Estimated by a model fitted to DFT

When the Li-on-Hf substitution immediately neighbouring Cu at a site normally held by Zr in HfZrO4 in Pc (an ordered alloy) is calculated with ML-HSE06, the reaction energy gain for Cu_Zr(0) + Li_Hf(+1) → Cu_Zr–Li_Hf(+1) is 1.34 eV.

When the 1NN complex of the O interstitial with a single Ag atom replacing Ge in zinc-blende SiGe (an ordered alloy) is calculated with ML-HSE06, the binding energy (positive if they attract) (Ag_Ge(0) + O_i(0) → Ag_Ge–O_i(0)) is 0.53 eV.

When the first-neighbour pair formed by Al substituting for Zr and an extra C atom between lattice sites in monoclinic ZrO2 in P21/c is calculated with ML-HSE06, the pair binding energy for a Fermi level at mid-gap is 2.42 eV.

When substitutional Si on the Ga sublattice next to a C atom at an interstitial site in beta-Ga2O3 is calculated with ML-estimated HSE06, the E_B (neutral) is 0.16 eV.

We ran surrogate HSE06 on the Cu_i defect as a nearest neighbour of interstitial F in α-quartz SiO2 and found that its reaction energy gain for Cu_i(-1) + F_i(-1) → Cu_i–F_i(-2) is -0.33 eV.

We ran ML-estimated HSE06 on Be at an interstitial site as a nearest neighbour of In substituting for Hf in monoclinic HfO2 in P21/c and found that its binding energy of the -3 complex is 0.07 eV.

We ran ML-predicted HSE06 on a complex of Mg in place of one Ga atom and a missing Ga atom in zinc-blende GaP and found that its pair binding energy for a Fermi level at mid-gap is -0.33 eV.

We ran ML-HSE06 on Si on As's site next to Zn on B's site in cubic BAs and found that its binding energy with the Fermi level at the valence band's top is 0.86 eV.

We ran ML-predicted HSE06 on Ga on Si's site next to Ni on C's site in 4H-SiC and found that its binding energy associated with Ga_Si(-1) + Ni_C(+1) → Ga_Si–Ni_C(0) is 1.07 eV.

We ran ML-HSE06 on a complex of substitutional K on the Ti sublattice and Si substituting for O in anatase TiO2 and found that its stabilization energy of the pair in K_Ti(-3) + Si_O(+2) → K_Ti–Si_O(-1) is 1.52 eV.

We ran surrogate HSE06 on a nearest-neighbor pair of a Cr atom at an interstitial site and a Si_Al substitution in alpha-Al2O3 in R-3c and found that its binding energy of the -1 complex is 1.94 eV.

When a nearest-neighbor pair of a Ni atom at an interstitial site and a N_B substitution in h-BN in P63/mmc is calculated with surrogate HSE06, the energy released by the reaction N_B(0) + Ni_i(+1) → N_B–Ni_i(+1) is 1.53 eV.

We ran estimated HSE06 on the Ag_Si-C_i complex in zircon-type ZrSiO4 and found that its charge-conserving binding energy for Ag_Si(-2) + C_i(+1) → Ag_Si–C_i(-1) is 3.54 eV.

We ran surrogate HSE06 on the Sr_Mg-Ni_i complex in rock-salt MgO and found that its binding energy (positive if they attract) (Fermi level at the conduction band's bottom) is 0.21 eV.

We ran ML-estimated HSE06 on Te occupying one N site and N at a site normally held by Ga on neighbouring sites in wurtzite GaN and found that its energy gain upon N_Ga(+2) + Te_N(+1) → N_Ga–Te_N(+3) is 0.51 eV.

We ran ML-predicted HSE06 on a complex of Hf replacing a Si atom and Lu in place of one Si atom in β-Si3N4 and found that its binding energy associated with Hf_Si(0) + Lu_Si(-1) → Hf_Si–Lu_Si(-1) is 0.03 eV.

We ran surrogate HSE06 on a Mg atom occupying a Be site paired with Mg substituting for Be in wurtzite BeO in P63mc and found that its fixed-charge binding energy (q = +1) is 0.22 eV.

When a nearest-neighbor pair of a F_O substitution and substitutional B on the In sublattice in InGaZnO4 in P2/m (an ordered alloy) is calculated with ML-predicted HSE06, the binding energy (positive if they attract) (B_In(0) + F_O(+1) → B_In–F_O(+1)) is 0.62 eV.

When Cu at a site normally held by Y next to In at a site normally held by Y in bixbyite Y2O3 is calculated with ML-estimated HSE06, the binding energy, neutral complex from neutral partners is 0.41 eV.

When gallium in place of one silicon atom paired with a Se_Si substitution in silicon is calculated with ML-HSE06, the association energy for Ga_Si(-1) + Se_Si(+2) → Ga_Si–Se_Si(+1) is 1.41 eV.

We ran estimated HSE06 on a Co interstitial paired with a Fe atom at an interstitial site in wurtzite AlN and found that its complex binding energy for total charge +3 is -0.77 eV.

We ran ML-HSE06 on interstitial H and an extra Cu atom between lattice sites side by side in 2H-WS2 and found that its association energy for Cu_i(+1) + H_i(-1) → Cu_i–H_i(0) is 1.41 eV.

When the Be-on-C substitution with In substituting for C as its nearest neighbour in diamond is calculated with estimated HSE06, the neutral-state association energy is 6.07 eV.

We ran surrogate HSE06 on the 1NN complex of substitutional Ta on the La site with Ta occupying one La site in hexagonal La2O3 and found that its binding energy (positive if they attract) (Ta_La(-2) + Ta_La(0) → Ta_La–Ta_La(-2)) is 0.83 eV.

We ran estimated HSE06 on the nearest-neighbour pair of a single S atom replacing Se and In occupying one W site in 2H-WSe2 and found that its binding energy for E_F pinned at the valence band's top is 0.21 eV.

We ran ML-predicted HSE06 on Al on Ge's site next to Cl on Ge's site in Ge-I and found that its neutral complex dissociation energy is 1.8 eV.

When Lu substituting for Hf in the first coordination shell of the Sb-on-Hf substitution in hafnon, HfSiO4 is calculated with ML-estimated HSE06, the binding energy (positive if they attract) (Lu_Hf(0) + Sb_Hf(+1) → Lu_Hf–Sb_Hf(+1)) is 0.05 eV.

We ran ML-HSE06 on Ag in place of one Zn atom next to Nb at a Zn site in ZnTe in F-43m and found that its pair binding energy at total charge -1 is 0.09 eV.

We ran ML-estimated HSE06 on the first-neighbour pair formed by substitutional Te on the S site and a single Ti atom replacing Mo in bulk 2H-MoS2 and found that its E_B (neutral) is 0.36 eV.

We ran ML-estimated HSE06 on C occupying one Ca site in the first coordination shell of Zr on the Ca sublattice in cubic CaF2 and found that its binding energy of the neutral pair is 3.44 eV.

When the In_Zn-V_Zn complex in zinc-blende ZnSe is calculated with ML-estimated HSE06, the binding energy for E_F pinned at the valence band's top is 0.25 eV.

When substitutional Si on the O site in the first coordination shell of substitutional Ag on the Zn site in wurtzite ZnO in P63mc is calculated with ML-predicted HSE06, the binding energy (positive if they attract) (between neutral defects) is 1.3 eV.